Machine-learning estimates, not calculations

Q: What does ML-predicted r2SCAN+rVV10 give for LaPd3(100) (Pm-3m) on PdS(001) (P42/m) (remark: this method failed a lab check: work of separation)?
A: The work of separation is 2.63 J/m².

Task: estimate the ML-predicted r2SCAN+rVV10 result for Fm-3m ScS(100) on Pmmn Cu3Ge(001).
Answer: work of separation 1.39 J/m²

Task: estimate the ML-predicted r2SCAN+rVV10 result for YCu5(0001) (P6/mmm) on V2AlC(0001) (P63/mmc).
Answer: work of separation 4.55 J/m²

Task: estimate the ML-predicted r2SCAN+rVV10 result for F-43m GaN(111)B on R-3m B6As(0001).
Answer: work of separation 5.34 J/m²

Q: What does ML-predicted r2SCAN+rVV10 give for YSi(111) (Cmcm) on Rh(100) (Fm-3m)?
A: The work of separation is 4.21 J/m².

Task: estimate the ML-predicted r2SCAN+rVV10 result for NaI(110) (Fm-3m) on PbTiO3(110) (Pm-3m).
Answer: work of separation 0.49 J/m²

Task: estimate the ML-predicted r2SCAN+rVV10 result for P4/mmm FePd(001) on Pnma YScO3(001) (remark: this method failed a lab check: work of separation).
Answer: work of separation 2.17 J/m²

Q: What does ML-predicted r2SCAN+rVV10 give for Bi2GeO5(110) (Cmc21) on BaTiO3(110) (P4mm)?
A: The work of separation is 1.29 J/m².

Task: estimate the ML-predicted r2SCAN+rVV10 result for V2GaC(0001) (P63/mmc) on CoSi2(110) (Fm-3m).
Answer: work of separation 4.95 J/m²

Q: What does ML-predicted r2SCAN+rVV10 give for a film of V(110) on Y-terminated YB2(0001) (remark: this method has passed no lab check, and failed one on pairs that react)?
A: The work of separation is 3 J/m².

Task: estimate the ML-predicted r2SCAN+rVV10 result for P63/mmc Tl(0001) on Fm-3m NbN(100).
Answer: work of separation 1.09 J/m²

Task: estimate the ML-predicted r2SCAN+rVV10 result for a film of TiAl(101) on Ta-terminated tungsten carbide-structured TaN(10−11) (remark: this method has passed no lab check, and failed one on pairs that react).
Answer: work of separation 3.91 J/m²

Task: estimate the ML-predicted r2SCAN+rVV10 result for F-43m ZnTe(100) on Fddd SrN6(001).
Answer: work of separation 0.39 J/m²

Task: estimate the ML-predicted r2SCAN+rVV10 result for Pt2B(10-10) (P63/mmc) on NbGe2(0001) (P6222).
Answer: work of separation 3.07 J/m²

Q: What does ML-predicted r2SCAN+rVV10 give for MnPd(001) (P4/mmm) on Pd13Te3(100) (Fd-3m)?
A: The work of separation is 3.54 J/m².

Task: estimate the ML-predicted r2SCAN+rVV10 result for BaPd(010) (Cmcm) on AlInAs2(100) (P-4m2) [zincblende (110)] (remark: this method failed a lab check: work of separation).
Answer: work of separation 0.94 J/m²

Task: estimate the ML-predicted r2SCAN+rVV10 result for a film of W(110) on TiAl-terminated Ti3AlC(111) (remark: this method has passed no lab check, and failed one on pairs that react).
Answer: work of separation 5.55 J/m²

Q: What does ML-predicted r2SCAN+rVV10 give for P42/nmc HfO2(100) on P-3m1 MgAl2C2(0001)?
A: The work of separation is 1.43 J/m².

Q: What does ML-predicted r2SCAN+rVV10 give for MgPd(110) (Pm-3m) on ThIr5(11-21) (P6/mmm)?
A: The work of separation is 3.15 J/m².

Q: What does ML-predicted r2SCAN+rVV10 give for YSi(010) (Cmcm) on Nb(110) (Im-3m)?
A: The work of separation is 2.28 J/m².

Task: estimate the ML-predicted r2SCAN+rVV10 result for P-6m2 TaN(11-20) on P63/mmc Al5C3N(0001) (remark: this method failed a lab check: work of separation).
Answer: work of separation 2.69 J/m²

Q: What does ML-predicted r2SCAN+rVV10 give for Co2Si(100) (Pnma) on SrMg2N2(10-11) (P-3m1) (remark: this method failed a lab check: work of separation)?
A: The work of separation is 2.44 J/m².

Q: What does ML-predicted r2SCAN+rVV10 give for Lu2Ti2O7(110) (Fd-3m) on NaTmS2(0001) (R-3m)?
A: The work of separation is 0.64 J/m².

Q: What does ML-predicted r2SCAN+rVV10 give for RbAlF4(001) (P4/mbm) on ZnAs2(100) (P21/c)?
A: The work of separation is 0.18 J/m².

Task: estimate the ML-predicted r2SCAN+rVV10 result for BaSrTi2O6(110) (I4mm) [perovskite (100)] on CaSnO3(010) (Pnma).
Answer: work of separation 2.96 J/m²

Task: estimate the ML-predicted r2SCAN+rVV10 result for V2GaC(10-10) (P63/mmc) on Cr3C2(101) (Pnma).
Answer: work of separation 4.49 J/m²

Q: What does ML-predicted r2SCAN+rVV10 give for SrSiO3(10-1) (C2/c) on PbS(111) (Fm-3m)?
A: The work of separation is 0.43 J/m².

Task: estimate the ML-predicted r2SCAN+rVV10 result for a film of TiN(001) on Mg-terminated MgB2(0001) (remark: this method has passed no lab check, and failed one on pairs that react).
Answer: work of separation 1.06 J/m²

Task: estimate the ML-predicted r2SCAN+rVV10 result for CoPt(001) (P4/mmm) on VB(010) (Cmcm).
Answer: work of separation 5.76 J/m²

Q: What does ML-predicted r2SCAN+rVV10 give for Cu(100) (Fm-3m) on LaMg2(100) (Fd-3m)?
A: The work of separation is 2.45 J/m².

Q: What does ML-predicted r2SCAN+rVV10 give for FeNi(001) (P4/mmm) on PtSb(10-10) (P63/mmc)?
A: The work of separation is 2.68 J/m².

Q: What does ML-predicted r2SCAN+rVV10 give for Fm-3m TbTe(100) on R3m Ga3PO7(11-20) (remark: this method failed a lab check: work of separation)?
A: The work of separation is 1.99 J/m².